Rough figures, taken from calculations and perturbed at random

formula	symmetry	case	functional	remark	result
α-Al2O3	R-3c	C on O's site next to Ge on Al's site	approximate DFT-HSE06	C_O–Ge_Al(-3) has rearranged away from the named sites	transition level above valence band (-1/-3) 6.77 eV
orthorhombic HfO2	Pca21	Sc-Si pair (ScHf–SiHf)	approximate DFT-HSE06	-	transition level above valence band (0/-1) 1.38 eV
cubic AsGa	-	As-O pair (AsGa–OAs)	approximate DFT-HSE06	-	transition level above valence band (+1/-1) 1.53 eV
h-BN	-	B-vacancy pair (BN–VN)	approximate DFT-HSE06	B_N–v_N(-2) has rearranged away from the named sites; B_N–v_N(-3) has rearranged away from the named sites; B_N–v_N(-3) may not be converged; at or just beyond a band edge in HSE06	transition level above valence band (-2/-3) 5.98 eV
ZB InP	-	P-on-In antisite defect (PIn)	approximate DFT-HSE06	-	transition level above valence band (+2/+1) 1.09 eV
monoclinic GaInO4Zn	P2/m	Zn-vacancy pair (ZnGa–VGa), an ordered alloy	approximate DFT-HSE06	Zn_Ga–v_Ga(-4) may not be converged	transition level above valence band (-3/-4) 2.59 eV
hexagonal GaN	-	In-Ga pair (In_Ga–Ga_i)	approximate DFT-HSE06	-	transition level above valence band (+3/+1) 1.9 eV
baddeleyite (O2Zr)	-	Ga-N pair (GaZr–NO)	approximate DFT-HSE06	Ga_Zr–N_O(+6) may not be converged	transition level above valence band (+6/+4) 0.7 eV
diamond cubic Si	Fd-3m	Ge on Si's site next to S on Si's site	approximate DFT-HSE06	-	transition level above valence band (+1/0) 0.68 eV
HfZrO4	Pc	C on O's site next to Sr on Hf's site, an ordered alloy	approximate DFT-HSE06	-	transition level above valence band (-1/-2) 3.63 eV
cubic C	Fd-3m	Ge-C pair (Ge_C–C_i)	approximate DFT-HSE06	-	transition level above valence band (+1/0) 0.96 eV
2H-Se2W	P63/mmc	N-Nb pair (NSe–NbW)	approximate DFT-HSE06	-	transition level above valence band (0/-1) -0.09 eV
cubic SZn	-	Ag-Na pair (AgZn–NaZn)	approximate DFT-HSE06	-	transition level above valence band (-1/-2) 1.46 eV
4H-CSi	-	Be-Be pair (BeSi–BeSi)	approximate DFT-HSE06	Be_Si–Be_Si can rearrange into a lower defect	transition level above valence band (-1/-2) 0.64 eV
tetragonal SrTiO3	I4/mcm	Al on Ti's site next to Sc on Ti's site	approximate DFT-HSE06	sensitive to the host's soft mode; the perfect host can distort, which the reference lacks; the host may rearrange around Al_Ti–Sc_Ti(0)	transition level above valence band (0/-2) 0.46 eV